# ML estimates for possibly hypothetical materials (not first-principles results)

[ML-r2SCAN meta-GGA] monoclinic CsCu3S2 in C2/m, at 300 K: lattice contribution to thermal conductivity in the isotopically pure limit = 0.81 W/m-K
[ML-r2SCAN+rVV10] monoclinic Hg2BeSe3 in Cc: average lattice thermal conductivity κL at 300 K without isotope scattering (Boltzmann transport equation, r2SCAN) = 0.57 W/m-K
[ML-r2SCAN meta-GGA] monoclinic Be2Si2AsP3 in C2, at 300 K: lattice contribution to thermal conductivity in the isotopically pure limit = 90 W/m-K
[ML-r2SCAN meta-GGA] Na7LiSc8O16 in P-1, at 300 K: lattice contribution to thermal conductivity in the isotopically pure limit = 4.7 W/m-K
[ML-r2SCAN+rVV10] tetragonal Ra5Sr15Sb8O8 in P4/mmm, at 300 K: lattice contribution to thermal conductivity in the isotopically pure limit = 1.74 W/m-K
[ML-r2SCAN+rVV10] GdBi17Sb6Se36 in Pm, temperature: 300: average lattice thermal conductivity κL at 300 K without isotope scattering (Boltzmann transport equation, r2SCAN) = 0.73 W/m-K
[ML-r2SCAN+U] orthorhombic Cr2GeTeO8 in Cmmm, at 300 K: lattice contribution to thermal conductivity in the isotopically pure limit = 40 W/m-K
[ML-r2SCAN meta-GGA] monoclinic AcTaGeO6 in P21/c: average lattice thermal conductivity κL at 300 K without isotope scattering (Boltzmann transport equation, r2SCAN) = 2.59 W/m-K
[ML-r2SCAN meta-GGA] Ac4O2S3F2 in P-1, at 300 K: lattice contribution to thermal conductivity in the isotopically pure limit = 2.98 W/m-K
[ML-r2SCAN meta-GGA] pyroxene-type BiGaO3: average lattice thermal conductivity κL at 300 K without isotope scattering (Boltzmann transport equation, r2SCAN) = 3.05 W/m-K
[ML-r2SCAN+rVV10] cubic BaCaLa4S8 in Pm-3m: average lattice thermal conductivity κL at 300 K without isotope scattering (Boltzmann transport equation, r2SCAN) = 2.03 W/m-K
[ML-r2SCAN meta-GGA] triclinic SrCaTa3NbSi8O28 in P1, at 300 K: lattice contribution to thermal conductivity in the isotopically pure limit = 1.97 W/m-K